- FeN₄S₂.₄O₁.₆Cl₃: ML-estimated average atomic volume ~ 22 Å³

The ML-estimated Young's modulus of Nb₂Nd₄O₁₈Ta₂Tc, for what it's worth, is 200 GPa.

The ML-estimated conduction-band effective mass of indium gallium arsenide (In₀.₀₅Ga₀.₉₅As) is 0.0497 free electron masses.

Bi₀.₉Sb₁.₁Se₂S -> ML-estimated band gap: 0.55 eV